- thallium oxyfluoride [Pmmn]: ML-r2SCAN+rVV10 hole effective mass along [001] 5.8 m_0
- Be2F8TlV [R-3]: ML-r2SCAN+U hole effective mass along [001] 24.0 m_0
- C8H5BrCl3N3 [P21/m]: ML-r2SCAN+rVV10 hole effective mass along [001] 4.2 m_0
- MnN2TeU [I4mm]: ML-DFT (r2SCAN) hole effective mass along [001] 2.31 m_0
- CoMgMn3O13Ti3 [R3]: ML-r2SCAN+rVV10 hole effective mass along [001] 5.1 m_0
- Ca3CdO9Ru2 [P21/c]: ML-DFT (r2SCAN) hole effective mass along [001] 5.7 m_0
- Cr2O14Si4Sr3 [C2/c]: ML-r2SCAN+U hole effective mass along [001] 5.8 m_0
- F6IRb [Amm2]: ML-DFT (r2SCAN) hole effective mass along [001] 10.1 m_0
- Ba3PdSb2 [Pnma]: ML-r2SCAN+rVV10 hole effective mass along [001] 2.07 m_0
- Cl5I3NbTl2Y [C2/c]: ML-r2SCAN+rVV10 hole effective mass along [001] 4.2 m_0
- BaBe2P2 [I4/mmm]: ML-DFT (r2SCAN) hole effective mass along [001] 0.89 m_0
- AuCl4CsCu2 [I222]: ML-r2SCAN+rVV10 hole effective mass along [001] 2.01 m_0
- NaNb2SbSe10 [C2/c]: ML-r2SCAN+rVV10 hole effective mass along [001] 2.85 m_0
- Rb4Au2SbP [Amm2]: ML-r2SCAN+rVV10 hole effective mass along [001] 2.22 m_0
- CuK2O2 [Fdd2]: ML-DFT (r2SCAN) hole effective mass along [001] 11.5 m_0
- Br6CsFe2 [C2]: ML-r2SCAN+U+rVV10 hole effective mass along [001] 20.7 m_0